Surrogate-model predictions for materials that may not exist (not calculations)

A Te antisite on the Be site in ZnBe3Te4 (P-4m2, no. 115) (under the most favorable growth conditions for the defect) was studied in ML-r²SCAN+rVV10 with HSE06 band edges (remark: further charges may be stable), where its formation energy with Fermi level in mid gap equals 2.28 eV.

Substitutional Mg on the Cu site in Cu6Zn3Sn3Se4S8 (Cm, no. 8) was studied in an ML model of the study of a defect (r²SCAN, against HSE06's band edges) (remark: further charges may be stable), where its defect's formation energy in mid-gap, under the growth that favours it equals 0.51 eV.

Interstitial H in HfTa2Co2CuInSn2 (Imm2) was studied in an ML model of the study of a defect (r²SCAN+rVV10, against HSE06's band edges) (remark: further charges may be stable), where its defect's formation energy in mid-gap, under the growth that favours it equals 0.96 eV.

Within an ML model of the study of a defect (r²SCAN+rVV10, against HSE06's band edges), substitutional Ge on the P site in Li4ZnP2 (I212121, no. 24) (remark: further charges may be stable) is found to have a defect's formation energy in mid-gap, under the growth that favours it of 0.95 eV.